Q: What does an ML model of a learned potential give for a-(Al₂O₃)₀.₃₆₄(Sc₂O₃)₀.₂₈₉(SiO₂)₀.₃₄₇?
A: The density ρ is 3.07 g/cm³.

Q: What does an ML model of a learned potential give for a-As₁₃Sb₁₀Te₇₇ (at.%)?
A: The density ρ is 5.85 g/cm³.

Task: estimate the ML model of a learned potential result for a-(SiO₂)₀.₄₀₅(MgO)₀.₃₂₄(Al₂O₃)₀.₁₅₆(TiO₂)₀.₁₁₆.
Answer: density ρ 2.70 g/cm³

Q: What does an ML model of a learned potential give for amorphous Al60Si40 oxynitride with 22% N?
A: The density ρ is 2.78 g/cm³.

Task: estimate the ML model of a learned potential result for a-(SiO₂)₀.₇₁(La₂O₃)₀.₂₉.
Answer: density ρ 4.31 g/cm³

Q: What does an ML model of a learned potential give for a-Si₀.₇₂Y₀.₁₇Sc₀.₁₁O₁.₂₁₈N₀.₄₂₈?
A: The density ρ is 3.15 g/cm³.

Task: estimate the ML model of a learned potential result for a-As₆₈Te₃₂ (at.%).
Answer: density ρ 5.11 g/cm³

Task: estimate the ML model of a learned potential result for a-Sb₂₂Te₇₈ (at.%).
Answer: density ρ 6.09 g/cm³

Q: What does an ML model of a learned potential give for a-(SiO₂)₀.₆₃₉(La₂O₃)₀.₂₅₂(Ta₂O₅)₀.₁₀₉?
A: The density ρ is 4.85 g/cm³.

Q: What does an ML model of a learned potential give for amorphous Si64Y18Mg18 oxynitride with 23% N?
A: The density ρ is 3.17 g/cm³.

Q: What does an ML model of a learned potential give for a-(La₂O₃)₀.₅₁₆(SiO₂)₀.₄₃₈(Ta₂O₅)₀.₀₄₇?
A: The density ρ is 5.52 g/cm³.

Q: What does an ML model of a learned potential give for a-(SiO₂)₀.₆₇₅(Ta₂O₅)₀.₁₃₂(Y₂O₃)₀.₀₉₉(Sc₂O₃)₀.₀₉₃?
A: The density ρ is 4.02 g/cm³.

Q: What does an ML model of a learned potential give for amorphous Al45Ta31Si24 oxide?
A: The density ρ is 4.24 g/cm³.

Q: What does an ML model of a learned potential give for a-La₀.₆₇Si₀.₂₇Ti₀.₀₆O₁.₃₁₇N₀.₂₃₂?
A: The density ρ is 5.37 g/cm³.

Task: estimate the ML model of a learned potential result for a-Au₅₁Si₃₂Te₁₇ (at.%).
Answer: density ρ 5.04 g/cm³

Q: What does an ML model of a learned potential give for amorphous As14Ge26S21Se39?
A: The density ρ is 3.76 g/cm³.

Q: What does an ML model of a learned potential give for a-(GeO₂)₀.₅₄₃(MgO)₀.₃₉₄(Y₂O₃)₀.₀₆₄?
A: The density ρ is 3.78 g/cm³.

Task: estimate the ML model of a learned potential result for a-As₁₂Te₅₆Se₃₂ (at.%).
Answer: density ρ 5.23 g/cm³

Task: estimate the ML model of a learned potential result for a-Si₀.₇₁Mg₀.₂₉O₁.₀₀₂N₀.₄₇₂.
Answer: density ρ 2.68 g/cm³

Task: estimate the ML model of a learned potential result for amorphous S93Mg7 oxynitride with 36% N.
Answer: density ρ 3.09 g/cm³

Task: estimate the ML model of a learned potential result for amorphous Sb81Y10Ta9 oxide.
Answer: density ρ 4.75 g/cm³

Task: estimate the ML model of a learned potential result for a-Ge₁₃Si₂₄Se₄₁S₂₂ (at.%).
Answer: density ρ 2.95 g/cm³

Q: What does an ML model of a learned potential give for a-Ga₃₄As₂₉Te₁₅S₂₂ (at.%)?
A: The density ρ is 4.45 g/cm³.

Q: What does an ML model of a learned potential give for a-Si₀.₆₇Mg₀.₃₃O₁.₁₅₃N₀.₃₄₄?
A: The density ρ is 2.65 g/cm³.

Q: What does an ML model of a learned potential give for amorphous Si62Mg38 oxynitride with 12% N?
A: The density ρ is 2.60 g/cm³.

Q: What does an ML model of a learned potential give for amorphous As55Y45 oxynitride with 11% N?
A: The density ρ is 4.62 g/cm³.

Task: estimate the ML model of a learned potential result for a-Si₀.₄₈Ta₀.₄Sn₀.₁₂O₁.₂₆₅N₀.₆₂₃.
Answer: density ρ 5.10 g/cm³

Q: What does an ML model of a learned potential give for a-Ta₀.₄₅Si₀.₃₇Al₀.₁₈O₁.₁₁₂N₀.₆₈₂?
A: The density ρ is 5.37 g/cm³.

Q: What does an ML model of a learned potential give for amorphous 89.8SiO₂-7Al₂O₃-3.2TiO₂ (mol%)?
A: The density ρ is 2.21 g/cm³.

Q: What does an ML model of a learned potential give for a-Ge₃₁Sb₂₃S₄₆ (at.%)?
A: The density ρ is 4.03 g/cm³.

Task: estimate the ML model of a learned potential result for amorphous Ge23Sb8Se69.
Answer: density ρ 4.18 g/cm³

Q: What does an ML model of a learned potential give for a-Ge₂₇Si₃₃Te₂₂Se₁₈ (at.%)?
A: The density ρ is 4.24 g/cm³.